Y2PtCO3 (P-6m2) was studied in ML-r2SCAN meta-GGA, where its bulk modulus B_0 equals 159 GPa.
Sr2HI2F (P21) was studied in ML-r2SCAN+rVV10, where its estimated band gap equals 4.3 eV.
N at the O position in Li3BaHoO4 (Pnma) was studied in ML-HSE06 hybrid DFT (remark: further charges may be stable; 4f levels left out), where its (−1/0) level relative to the valence band maximum equals 2.2 eV.
Within ML-r2SCAN meta-GGA, a dilute Si solute in Al (Fm-3m) is found to have a solution energy E_sol (elemental solute reference) of 0.7 eV.